Properties predicted by machine learning for known or invented materials.

When MgTcF6 [R-3] is calculated with ML-r2SCAN, the predicted band gap is 2.62 eV.
We ran ML-r2SCAN+rVV10 with HSE06 band edges on ScPtSb (110) [F-43m] contacted by Pt2Si3 (0001) [P6_3/mmc] (remark: this method failed a lab check) and found that its Schottky barrier Φ_n is 0.94 eV.
We ran ML-r2SCAN+rVV10 on amorphous 86WO3-14SiO2 (mol%) (remark: a learned potential made the glass) and found that its mass density is 4.99 g/cc.
We ran ML-HSE06 with spin–orbit coupling on an In0.5Ga0.5As0.4375P0.5625/AlAsSb (Sb fraction 0.75) heterostructure on In0.875Al0.125As(001) (remark: this method failed a lab check) and found that its CBO (AlAs0.25Sb0.75 − In0.5Ga0.5As0.4375P0.5625) is 0.86 eV.
When Cs2W3O8F4 [C2] is calculated with ML-HSE06, the predicted band gap is 4.35 eV.
We ran ML-r2SCAN on Li2Cu5Si4O14 [P-1] and found that its enthalpy of formation is -2.03 eV atom⁻¹.
We ran ML-r2SCAN on Nb3Hf on amorphous Al2O3 (remark: a learned potential made the glass) and found that its unrelaxed work of adhesion is 3.20 J m-2.
When ZnO (10-10) covered by YAu is calculated with ML-r2SCAN with HSE06 band edges (remark: this method failed a lab check), the Schottky barrier Φ_n is -0.32 eV.
We ran ML-r2SCAN+rVV10 on monoclinic Au5 Ca4 Ge3 [No. 8] and found that its plasma frequency is 2.74 eV.
When an Y0.5Bi0.5GaO3/CaZrO3 heterostructure on SrHf0.75Ti0.25O3(001) is calculated with an ML model of a dielectric-dependent hybrid with spin–orbit coupling (remark: this method failed a lab check), the CBO (CaZrO3 − Y0.5Bi0.5GaO3) is 0.86 eV.
We ran ML-HSE06 on tellurium at the arsenic position in tetragonal As2 Ba1 Ge2 [No. 105] (remark: further charges may be stable) and found that its (+1/0) defect level above the top of the valence band is 0.71 eV.
When AgGaO(SO4) [C2/c] is calculated with ML-HSE06, the predicted band gap is 3.92 eV.
When tetragonal Al4 Cu1 La1 [No. 139] is calculated with ML-r2SCAN, the bulk resistivity at room temperature is 18.7 μΩ·cm.
We ran ML-r2SCAN on orthorhombic Br4 Li2 Sr1 [No. 62] and found that its G is 12.6 GPa.
We ran ML-r2SCAN with hybrid band edges on 4H-SiC covered by a-Si0.9Zr0.1O1.71N0.19 (remark: a learned potential made the glass; this method failed a lab check) and found that its conduction-edge offset (Si0.9Zr0.1O1.71N0.19 relative to 4H-SiC) is 2.54 eV.
We ran an ML model of the study of a defect (r2SCAN, against HSE06's band edges) on an interstitial tellurium atom in monoclinic Ba2 O3 Zn1 [No. 15] (remark: further charges may be stable) and found that its defect formation energy at mid-gap under the most favorable growth conditions is 4.49 eV.